{"formula": "Ra3BaSe4", "sg": "F222", "xc": "ML-r2SCAN+rVV10", "electron effective mass m* [m0]": 0.43}
{"formula": "C₃H₅ClN₂O", "sg": "P2₁/c", "xc": "ML-r2SCAN+rVV10", "electron effective mass m* [m0]": 5.0}
{"formula": "CsFeSiO₄", "sg": "I2₁3", "xc": "ML-r2SCAN+U", "electron effective mass m* [m0]": 36}
{"formula": "Sn2(O2)F2", "sg": "C2/m", "xc": "ML-r2SCAN", "electron effective mass m* [m0]": 0.66}
{"formula": "RbPaOCl₄", "sg": "C2/m", "xc": "ML-r2SCAN", "electron effective mass m* [m0]": 39}
{"formula": "C₇H₁₅N₃O₅", "sg": "P2₁", "xc": "ML-r2SCAN+rVV10", "electron effective mass m* [m0]": 8.8}
{"formula": "PbAl12O19", "sg": "P63/mmc", "xc": "ML-r2SCAN", "electron effective mass m* [m0]": 1.07}
{"formula": "La2MoO3(SeO3)3", "sg": "P-1", "xc": "ML-r2SCAN", "electron effective mass m* [m0]": 11.3}